According to ML-r2SCAN, Y10PdAl3 in P63/mmc has an unscreened plasma frequency of 1.4 eV.

At the ML-HSE06 level, non-crystalline Ta–Ge–Se (9 at.% Ta, 30 at.% Ge and 61 at.% Se) (remark: a learned potential made the glass) shows a predicted bandgap energy with band tails omitted of 2.1 eV.

At the ML-HSE06 level, Sc2TaS5 in P21/m shows a predicted energy gap of 0.1 eV.

According to ML-r2SCAN+rVV10, C10H14F2Br2O2Pd in No. 2 has a hole effective mass mh* of 12 m₀.

According to ML-RPBE, HfTa2C3(10-13) in No. 194 has a RPBE-calculated carbon adsorption energy ΔE_C* of 1.6 eV.

According to ML-r2SCAN and r2SCAN+rVV10, CuBe2GaS4 in No. 121 has a static relative permittivity of 8.

At the ML-r2SCAN+rVV10 level, BiScTe3 in No. 11 shows a directionally averaged lattice thermal conductivity κl at 300 K for a monoisotopic composition (Peierls–Boltzmann equation, r2SCAN) of 1.6 W m⁻¹ K⁻¹.

According to ML-r2SCAN with HSE06 band edges, a Tm/c-BN(110) Schottky junction (remark: this method failed a lab check; 4f levels left out) has a Schottky barrier height for electrons of 3.2 eV.

At the ML-r2SCAN level, non-crystalline Sc–B–N (71 at.% Sc, 7 at.% B and 22 at.% N, 2.387 g/cc) (remark: a learned potential made the glass) shows a dielectric constant κ (static) of 16.

At the ML-r2SCAN+rVV10 level, Hf3ZrCrO11 in No. 2 shows a predicted energy gap of 1.7 eV.

According to ML-HSE06, non-crystalline Ge–Si–Sb–Te–Se (8 at.% Ge, 30 at.% Si, 9 at.% Sb, 11 at.% Te and 42 at.% Se) (remark: a learned potential made the glass) has a predicted bandgap energy with band tails omitted of 2.0 eV.

According to ML-PBEsol, Y2Zn15Ga2 in No. 166 has an electrical resistivity at 300 K of 16 μΩ-cm.

At the ML-r2SCAN level, K4Am2Sn2Se5S2 in No. 4 (remark: without LO-TO splitting) shows a maximum zone-center phonon frequency (no LO-TO splitting) of 267 1/cm.

At the ML-r2SCAN+rVV10 with HSE06 band edges level, a tellurium vacancy (V_Te) in GeTe2Pb2S4 in No. 2 (under the most favorable growth conditions for the defect) (remark: further charges may be stable) shows a formation energy with the Fermi level at midgap of 0.6 eV.

At the ML-r2SCAN+rVV10 level, non-crystalline TeSe (atomic ratio Te:Se = 25:75) (remark: a learned potential made the glass) shows a density of 4.7 g/cm³.

At the ML-r2SCAN level, ScRuIn2(100) in No. 225 shows a WF of 3.7 eV.

According to ML-r2SCAN with HSE06's shift, non-crystalline silicon tin oxide (Si0.54Sn0.46O2) (remark: a learned potential made the glass; this method failed a lab check) has a predicted optical band gap (Tauc) of 3.7 eV.

At the ML-r2SCAN level, N and C on each other's sites in C3N4 in P63/m (charge: 0) shows an energy required to interchange two atoms on nearby lattice sites of 3.5 eV.

According to ML-r2SCAN+rVV10, the (101) surface of Rb2PdH4 in P42/mnm (from the bulk band edges) has an ionization potential (IP) of 4.4 eV.

At the ML-r2SCAN level, a W/InP(110) Schottky junction shows an interface energy of 1.6 J m⁻².

According to ML-r2SCAN+rVV10, Cs6Tb3Nd3Te4S8 in No. 2 has a shear modulus of 19 GPa.

At the ML-r2SCAN level, LuGe2O5F in No. 62 shows a high-frequency dielectric constant ε∞ (r2SCAN) of 3.6.

At the ML-HSE06 level, a manganese dopant on a scandium site (Mn_Sc) in Sc2Mo3O12 (scandium(III) molybdate) in No. 60 (remark: further charges may be stable) shows a transition level ε(−/0) measured from the VBM of 3.2 eV.

According to ML-r2SCAN, Tc on amorphous ZrO2 (remark: a learned potential made the glass) has an unrelaxed work of separation of 2.8 J m⁻².